ML estimates for materials that may not exist (not calculations)

GaAlP2 (R3m), O on P's site
functional: ML-HSE06 hybrid DFT
remark: further charges may be stable
transition level below conduction band (0/-1): 0.65 eV